ML estimates.

ML-r2SCAN+rVV10 gives B$_{0.6}$Si$_{0.29}$Mg$_{0.11}$O$_{1.59}$ glass (remark: a learned potential made the glass) a Young's modulus of 41.1 GPa.

ML-r2SCAN+rVV10 gives Al$_5$Sb$_{17}$Te$_{78}$ glass (remark: a learned potential made the glass) a Young's modulus of 20.6 GPa.

ML-r2SCAN+rVV10 gives amorphous Ta60Hf26Si14 oxide (remark: a learned potential made the glass) a Young's modulus of 95 GPa.

ML-r2SCAN+rVV10 gives As$_7$Ga$_{17}$Nb$_{13}$Se$_{63}$ glass (remark: a learned potential made the glass) a Young's modulus of 26.6 GPa.

ML-r2SCAN+rVV10 gives Se$_7$Te$_{93}$ glass (remark: a learned potential made the glass) a Young's modulus of 18.8 GPa.

ML-r2SCAN+rVV10 predicts that Hf$_6$La$_{18}$Se$_{76}$ glass (remark: a learned potential made the glass) has a Young's modulus of 30.0 GPa.

ML-r2SCAN+rVV10 gives amorphous Ga39Zn32Ge16Si13 oxide (remark: a learned potential made the glass) a Young's modulus of 88 GPa.

ML-r2SCAN+rVV10 gives B$_{0.7}$N$_{0.3}$ glass (ρ = 1.967 g/cm³) (remark: a learned potential made the glass) a Young's modulus of 187 GPa.

ML-r2SCAN+rVV10 gives Zr$_{0.96}$La$_{0.04}$O$_{1.98}$ glass (remark: a learned potential made the glass) a Young's modulus of 137 GPa.

ML-r2SCAN+rVV10 gives Si$_{0.63}$Al$_{0.28}$Ta$_{0.09}$O$_x$N$_y$ glass (N/(N+O) = 0.41) (remark: a learned potential made the glass) a Young's modulus of 152 GPa.

ML-r2SCAN+rVV10 predicts that amorphous Si72Zr28 oxynitride with 33% N (remark: a learned potential made the glass) has a Young's modulus of 120 GPa.

ML-r2SCAN+rVV10 gives amorphous Hf78Si12Bi10 oxide (remark: a learned potential made the glass) a Young's modulus of 125 GPa.

ML-r2SCAN+rVV10 gives amorphous P46Ga26W15As13 oxide (remark: a learned potential made the glass) a Young's modulus of 46.9 GPa.

ML-r2SCAN+rVV10 predicts that Ge$_{14}$S$_{28}$Te$_{58}$ glass (remark: a learned potential made the glass) has a Young's modulus of 18.4 GPa.

ML-r2SCAN+rVV10 gives amorphous Sb59N41 at 2.332 g/cm³ (remark: a learned potential made the glass) a Young's modulus of 55 GPa.

ML-r2SCAN+rVV10 gives B$_{0.61}$Mg$_{0.2}$Si$_{0.19}$O$_x$N$_y$ glass (N/(N+O) = 0.47) (remark: a learned potential made the glass) a Young's modulus of 95 GPa.

ML-r2SCAN+rVV10 predicts that Si$_{0.56}$La$_{0.37}$Ta$_{0.07}$O$_x$N$_y$ glass (N/(N+O) = 0.5) (remark: a learned potential made the glass) has a Young's modulus of 108 GPa.

ML-r2SCAN+rVV10 predicts that amorphous Ga3Hf3Te94 (remark: a learned potential made the glass) has a Young's modulus of 19.7 GPa.

ML-r2SCAN+rVV10 predicts that Ta$_{0.56}$Y$_{0.23}$Te$_{0.15}$Nb$_{0.06}$O$_{2.195}$ glass (remark: a learned potential made the glass) has a Young's modulus of 85 GPa.

ML-r2SCAN+rVV10 gives Sn$_{0.81}$Ga$_{0.12}$Zn$_{0.07}$O$_{1.87}$ glass (remark: a learned potential made the glass) a Young's modulus of 128 GPa.

ML-r2SCAN+rVV10 gives Si$_{0.6}$B$_{0.4}$O$_x$N$_y$ glass (N/(N+O) = 0.52) (remark: a learned potential made the glass) a Young's modulus of 124 GPa.

ML-r2SCAN+rVV10 predicts that B$_{0.53}$Ti$_{0.47}$O$_{1.735}$ glass (remark: a learned potential made the glass) has a Young's modulus of 72 GPa.

ML-r2SCAN+rVV10 gives Hf$_{0.8}$Zr$_{0.12}$Al$_{0.08}$O$_{1.96}$ glass (remark: a learned potential made the glass) a Young's modulus of 151 GPa.

ML-r2SCAN+rVV10 gives Sb$_8$Se$_{13}$Te$_{79}$ glass (remark: a learned potential made the glass) a Young's modulus of 19.1 GPa.